Throughout this document, values are a machine-learned model's estimates of what the named functional would produce, not calculations or measurements. Some random noise has been added.

The surrogate HSE06 data give the pair dissociation energy (energy needed to split the neutral pair into isolated neutral defects) for the Ge_Ce substitutional defect adjacent to Hf at a site normally held by Ce in fluorite CeO2 as about 0.9 eV.
Our surrogate r2SCAN estimate of the interfacial segregation energy for the Pt_i defect at the interface between CuSe2 and Ge(111) (remark: an idealized interface) is about -0.72 eV.
The complex binding energy (sum of the two neutral formation energies minus that of the neutral pair) for a complex of a single Nb adatom and Au at a site normally held by Mo at nearest-neighbour separation in monolayer MoS2, according to surrogate HSE06, is 5.5 eV.
The surrogate r2SCAN value of the interface segregation energy (referenced to the dopant inside the semiconductor, negative if the best interface site attracts it) for an interstitial Mn atom at the interface that Si(111) forms with CuAl (remark: an idealized interface) is -2.25 eV.
For a system consisting of a defect pair in 4H-SiC with Mo occupying one Si site next to Fe substituting for Si, the surrogate HSE06 binding energy (cost of moving the two defects far apart, all species neutral) is 1.0 eV.
The table lists the surrogate r2SCAN interfacial work of separation (both surfaces relaxed, impurity retained by the one that binds it more strongly) for the interface between Ir(001) and bixbyite-type Y2O3(110) containing H at 11.4 atoms per nm² (remark: not checked against measurements) as 0.9 J/m2.
